Predictions of a model fitted to DFT

- MoB on Si(110), with segregated C: ML-r2SCAN specific interface energy γ_i 1.49 J/m^2
- Pb(001)/PbWO4(101) stack: ML-r2SCAN+rVV10 with HSE06 band edges electron barrier height 1.84 eV
- BaSrZnF6 (P-31c, trigonal): ML-r2SCAN K_0 55 GPa
- Ga5O7(OH) (I-4, tetragonal): ML-HSE06 estimated band-gap energy 4.32 eV
- Ba5Bi2O2 (Cc, monoclinic): ML-HSE06 estimated band-gap energy 1.51 eV
- amorphous Si0.54Y0.25Ta0.21O1.98: ML-r2SCAN (remark: a learned potential made the glass) energy of formation -3.13 eV per atom
- ordered InSb0.125As0.875 (F-43m, cubic), (1 1 0) surface plane: ML-r2SCAN E_surf 0.53 J/m^2
- Cs2LiNd(HoO3)2 (Pbcm, orthorhombic): ML-r2SCAN effective hole mass 3.3 mₑ